Properties predicted by machine learning for known or invented materials

ML-r²SCAN+rVV10 run on ZrPu₃Tl₄S₈ (#156) finished: unscreened plasma frequency = 0.6 eV